# Approximate values from a learned model (not calculations)

When interstitial yttrium in barium yttrium oxide [Pnma] (in the growth that favours it most) is calculated with ML-r²SCAN with HSE06 band edges (remark: further charges may be stable), the defect formation enthalpy with the Fermi energy at midgap is 1.63 eV. We ran ML-r²SCAN+rVV10 with HSE06 band edges on an antimony-on-cesium antisite in Cs6Li3Sc3Sb8P18 [Ibam] (in the growth that favours it most) (remark: further charges may be stable) and found that its defect formation enthalpy with the Fermi energy at midgap is 1.14 eV. When interstitial H in Ag2CdSiS4 [Pmn21] is calculated with an ML model of the study of a defect (r²SCAN, against HSE06's band edges) (remark: further charges may be stable), the formation energy of the defect with the Fermi level at mid-gap, under growth conditions that favour it is 1.53 eV. When silicon at the antimony position in SrLaSbTe [R3m] (in the growth that favours it most) is calculated with ML-r²SCAN+rVV10 with HSE06 band edges (remark: further charges may be stable), the defect formation enthalpy with the Fermi energy at midgap is 0.73 eV. We ran ML-r²SCAN with HSE06 band edges on interstitial oxygen in RbNa2LuO3 [Pmmn] (in the growth that favours it most) (remark: further charges may be stable) and found that its defect formation enthalpy with the Fermi energy at midgap is 1.24 eV. We ran ML-r²SCAN+rVV10 with HSE06 band edges on a hydrogen interstitial defect in Ba2SrAs4 [Fdd2] (in the growth that favours it most) (remark: further charges may be stable) and found that its defect formation enthalpy with the Fermi energy at midgap is 1.05 eV. We ran an ML model of the study of a defect (r²SCAN, against HSE06's band edges) on tin at the antimony position in GaSb3O6 [P-1] (remark: further charges may be stable) and found that its formation energy of the defect with the Fermi level at mid-gap, under growth conditions that favour it is 1.09 eV. When Mo on W's site in WMoS4 [Amm2] (in the growth that favours it most) is calculated with ML-r²SCAN+rVV10 with HSE06 band edges (remark: further charges may be stable), the defect formation enthalpy with the Fermi energy at midgap is -0.07 eV. When B vacancy in MgB9Sb [R-3m] (in the growth that favours it most) is calculated with ML-r²SCAN with HSE06 band edges (remark: further charges may be stable), the defect formation enthalpy with the Fermi energy at midgap is 3.76 eV. When Bi on S's site in Bi7FeSb24S48 [P1] (in the growth that favours it most) is calculated with ML-r²SCAN with HSE06 band edges (remark: further charges may be stable), the defect formation enthalpy with the Fermi energy at midgap is 1.24 eV. When zirconium at the dysprosium position in NaDySe2 [R-3m] (in the growth that favours it most) is calculated with ML-r²SCAN+rVV10 with HSE06 band edges (remark: further charges may be stable), the defect formation enthalpy with the Fermi energy at midgap is -0.36 eV. When an aluminum interstitial defect in Bi3SbTe6 [P2_1/m] is calculated with an ML model of the study of a defect (r²SCAN+rVV10, against HSE06's band edges) (remark: further charges may be stable), the formation energy of the defect with the Fermi level at mid-gap, under growth conditions that favour it is 0.89 eV. When oxygen at the sulfur position in Be15FeS16 [I-43m] (in the growth that favours it most) is calculated with ML-r²SCAN with HSE06 band edges (remark: further charges may be stable), the defect formation enthalpy with the Fermi energy at midgap is 1.40 eV. When iodine at the sulfur position in BaAu2SnS4 [C222_1] (in the growth that favours it most) is calculated with ML-r²SCAN+rVV10 with HSE06 band edges (remark: further charges may be stable), the defect formation enthalpy with the Fermi energy at midgap is 1.91 eV. We ran ML-r²SCAN+rVV10 with HSE06 band edges on Ca on Cu's site in AgCuAl2Te4 [I-4] (in the growth that favours it most) (remark: further charges may be stable) and found that its defect formation enthalpy with the Fermi energy at midgap is 1.88 eV. When scandium at the gallium position in Sr2GaSnN [P2_1/m] (in the growth that favours it most) is calculated with ML-r²SCAN+rVV10 with HSE06 band edges (remark: further charges may be stable), the defect formation enthalpy with the Fermi energy at midgap is 2.12 eV. When nitrogen at the germanium position in Cu2ZnGeTe3S [Cm] (in the growth that favours it most) is calculated with ML-r²SCAN+rVV10 with HSE06 band edges (remark: further charges may be stable), the defect formation enthalpy with the Fermi energy at midgap is 3.31 eV. We ran ML-r²SCAN+rVV10 with HSE06 band edges on carbon at the arsenic position in CdIn4As4S [R3m] (in the growth that favours it most) (remark: further charges may be stable) and found that its defect formation enthalpy with the Fermi energy at midgap is 2.35 eV. When a hydrogen interstitial defect in vanadium pentoxide [Pmmn] (in the growth that favours it most) is calculated with ML-r²SCAN+rVV10 with HSE06 band edges (remark: further charges may be stable), the defect formation enthalpy with the Fermi energy at midgap is -0.55 eV. We ran ML-r²SCAN with HSE06 band edges on titanium at the silicon position in Ca5Si2N6 [C2/m] (in the growth that favours it most) (remark: further charges may be stable) and found that its defect formation enthalpy with the Fermi energy at midgap is 0.43 eV. When oxygen at the nitrogen position in Mg2GaPN4 [Pmn2_1] (in the growth that favours it most) is calculated with ML-r²SCAN with HSE06 band edges (remark: further charges may be stable), the defect formation enthalpy with the Fermi energy at midgap is 0.97 eV. We ran ML-r²SCAN+rVV10 with HSE06 band edges on an oxygen monovacancy in LaBi3O4Br4 [C2/m] (in the growth that favours it most) (remark: further charges may be stable) and found that its defect formation enthalpy with the Fermi energy at midgap is 0.20 eV. When silicon at the phosphorus position in SnP2N4 [Cmm2] is calculated with an ML model of the study of a defect (r²SCAN+rVV10, against HSE06's band edges, with one trapped carrier's self-interaction removed) (remark: further charges may be stable), the formation energy of the defect with the Fermi level at mid-gap, under growth conditions that favour it is 0.50 eV. When a cobalt-on-cesium antisite in Cs2CoS2 [Ibam] (in the growth that favours it most) is calculated with ML-r²SCAN+rVV10 with HSE06 band edges (remark: further charges may be stable), the defect formation enthalpy with the Fermi energy at midgap is 1.92 eV. We ran an ML model of the study of a defect (r²SCAN+rVV10, against HSE06's band edges) on iron at the aluminum position in Al2BiP [I-42d] (remark: further charges may be stable) and found that its formation energy of the defect with the Fermi level at mid-gap, under growth conditions that favour it is 2.37 eV. We ran ML-r²SCAN with HSE06 band edges on a hydrogen interstitial defect in Zn2OS [I-42d] (in the growth that favours it most) (remark: further charges may be stable) and found that its defect formation enthalpy with the Fermi energy at midgap is 0.71 eV. We ran ML-r²SCAN with HSE06 band edges on interstitial zinc in zinc metagermanate [R-3] (in the growth that favours it most) (remark: further charges may be stable) and found that its defect formation enthalpy with the Fermi energy at midgap is 0.49 eV. We ran an ML model of the study of a defect (r²SCAN, against HSE06's band edges) on interstitial H in Cd2Ge2AsP3 [C2] (remark: further charges may be stable) and found that its formation energy of the defect with the Fermi level at mid-gap, under growth conditions that favour it is 1.34 eV. We ran ML-r²SCAN with HSE06 band edges on N on C's site in ScAlCO [P63mc] (in the growth that favours it most) (remark: further charges may be stable) and found that its defect formation enthalpy with the Fermi energy at midgap is -0.04 eV. When H on Cl's site in Y2NHCl2 [Ibam] is calculated with an ML model of the study of a defect (r²SCAN, against HSE06's band edges) (remark: further charges may be stable), the formation energy of the defect with the Fermi level at mid-gap, under growth conditions that favour it is 0.92 eV. We ran ML-r²SCAN+rVV10 with HSE06 band edges on a hydrogen interstitial defect in Cu2HgSiTe2Se2 [C2] (in the growth that favours it most) (remark: further charges may be stable) and found that its defect formation enthalpy with the Fermi energy at midgap is 1.63 eV. When aluminum at the silicon position in Mg2SiSe4 [Pnma] (in the growth that favours it most) is calculated with ML-r²SCAN with HSE06 band edges (remark: further charges may be stable), the defect formation enthalpy with the Fermi energy at midgap is -0.24 eV.